Output of a DFT surrogate (not simulated directly):

| Formula | Symmetry | Theory | Electron spin polarisation at ε_F [%] |
|---|---|---|---|
| VNi3H7 | P-4m2, no. 115 | ML-DFT-r2SCAN | 16 |